Machine-learning estimates for real and hypothetical materials (not simulated directly).

Formula & Symmetry & Functional & Estimated hydrostatic deformation potential of the gap (dE_g/dlnV) [eV] \\
\hline
NaPH8C2O7 & #1 & ML-r²SCAN+rVV10 & -0.82 \\
Fe1 Hf2 Pt1 Sn2 & #122 & ML-r2SCAN meta-GGA & -0.96 \\
Na3Ag3W2O6F6 & R-3 & ML-r2SCAN meta-GGA & 1.04 \\
Ge1 Na1 O5 P1 & #14 & ML-r2SCAN meta-GGA & -8.22 \\
Cd1 K2 Se4 V1 & #70 & ML-r²SCAN+rVV10 & 0.17 \\
H9C8Se2SN7 & #1 & ML-r²SCAN+rVV10 & 1.19 \\
F6 Li2 Sn1 & #119 & ML-r2SCAN meta-GGA & -1.83 \\
K3 S8 Sn1 Y3 & #119 & ML-r²SCAN+rVV10 & 0.78 \\